{"formula": "non-crystalline Ga–Ge–Te–Se (15 at.% Ga, 21 at.% Ge, 49 at.% Te and 15 at.% Se)", "xc": "ML-hybrid DFT (HSE06)", "remark": "a learned potential made the glass", "predicted Eg excluding tail states [eV]": 1.5}
{"formula": "amorphous Si52Y38Mg10 oxide", "xc": "ML-DFT (r2SCAN)", "remark": "a learned potential made the glass", "predicted band gap including tail states [eV]": 4.6}